# Properties predicted by machine learning for materials that may not exist

Within ML-r2SCAN with HSE06's shift, amorphous Si57B43 oxynitride with 62% N (remark: a learned potential made the glass; this method failed a lab check) is found to have an estimated Tauc-plot optical bandgap of 4.72 eV.

Within ML-r2SCAN with HSE06's shift, melt-quenched amorphous Si<sub>0.42</sub>Ca<sub>0.38</sub>Al<sub>0.2</sub>O<sub>1.52</sub> (remark: a learned potential made the glass; this method failed a lab check) is found to have an estimated Tauc-plot optical bandgap of 6.28 eV.